A fitted model's guesses for materials that may not exist:

Crystal & Space group & Method & Result \\
\hline
InSbO$_3$ & Pna2$_1$ & ML-DFT (r2SCAN) & electronic contribution to the dielectric constant 4.83 \\
LiBr·2H$_2$O & P2$_1$/c & ML-hybrid DFT (HSE06) & electronic contribution to the dielectric constant 2.37 \\
Y$_4$Sc$_4$O$_{11}$ & P1 & ML-hybrid DFT (HSE06) & electronic contribution to the dielectric constant 4.96 \\
LiGaSi$_2$O$_6$ clinopyroxene & C2/c & ML-hybrid DFT (HSE06) & electronic contribution to the dielectric constant 2.86 \\
RbFeH$_4$P$_4$O$_{14}$ & P$\bar{1}$ & ML-hybrid DFT (HSE06) & electronic contribution to the dielectric constant 2.50 \\
In2VCl2F2 & C2/m & ML-hybrid DFT (HSE06) & electronic contribution to the dielectric constant 4.36 \\
UWO$_6$ & R$\bar{3}$ & ML-r2SCAN+U & electronic contribution to the dielectric constant 6.09 \\
Ca$_2$Bi$_2$O$_2$S$_3$ & C2/m & ML-hybrid DFT (HSE06) & electronic contribution to the dielectric constant 7.16 \\
Cs5KTi2O7 & P-1 & ML-DFT (r2SCAN) & electronic contribution to the dielectric constant 3.03 \\
PdTeSe$_3$ & P$\bar{1}$ & ML-hybrid DFT (HSE06) & electronic contribution to the dielectric constant 14.0 \\
Ni3N2O11 & P-1 & ML-DFT (r2SCAN) & ion-clamped dielectric constant (r²SCAN) 4.03 \\
Al$_{24}$RuB$_7$N$_{32}$ & P1 & ML-DFT (r2SCAN) & ion-clamped dielectric constant (r²SCAN) 4.85 \\